These calculated values have been blurred a little, so none is exact

We ran approximate HSE06 on a V_O-V_O pair in tetragonal GeO2 and found that its transition level above valence band (+1/0) is 2.87 eV.